Approximate values from a learned model for materials that may not exist:

We ran ML-r2SCAN on In$_3$Ga$_9$Ge$_8$Pd$_{12}$Pt$_4$ (space group P2/c, #13) and found that its mean sound speed is 2.28 km/s.